Machine-learning estimates.

| compound | theory | remark | hole barrier from the first layer into the second [eV] |
|---|---|---|---|
| InAs0.875Sb0.125/GaSb on InAs0.8125P0.1875(001) | ML-HSE06 with spin–orbit coupling | this method failed a lab check | -0.4 |
| interface of Ga<sub>0.5625</sub>In<sub>0.4375</sub>As with Ga<sub>0.6875</sub>In<sub>0.3125</sub>P on GaAs(001) | ML-HSE06 with spin–orbit coupling | this method failed a lab check | 0.6 |
| interface of Al<sub>0.6875</sub>In<sub>0.3125</sub>As with Al<sub>0.5</sub>In<sub>0.5</sub>As on GaAs(001) | ML-HSE06 with spin–orbit coupling | this method failed a lab check | -0.1 |
| Al0.8125Ga0.1875P0.8125Sb0.1875/Al0.5Ga0.5As0.5625Sb0.4375 on InP(001) | ML-HSE06 with spin–orbit coupling | this method failed a lab check | -0.3 |
| interface of GaAs with In<sub>0.0625</sub>Ga<sub>0.9375</sub>As<sub>0.4375</sub>P<sub>0.5625</sub> on GaAs(001) | ML-HSE06 with spin–orbit coupling | this method failed a lab check | 0.2 |
| interface of GaSb<sub>0.125</sub>As<sub>0.875</sub> with Al<sub>0.5625</sub>Ga<sub>0.4375</sub>As<sub>0.4375</sub>P<sub>0.5625</sub> on GaAs(110) | ML-HSE06 with spin–orbit coupling | this method failed a lab check | 0.7 |
| interface of Ga<sub>0.3125</sub>Al<sub>0.6875</sub>Sb with Ga<sub>0.1875</sub>In<sub>0.8125</sub>As on AlAs<sub>0.25</sub>Sb<sub>0.75</sub>(001) | ML-HSE06 with spin–orbit coupling | this method failed a lab check | 0.4 |
| interface of CdSe with MgS<sub>0.5</sub>Se<sub>0.25</sub>Te<sub>0.25</sub> on GaSb(110) | ML-HSE06 with spin–orbit coupling | this method failed a lab check | 0.2 |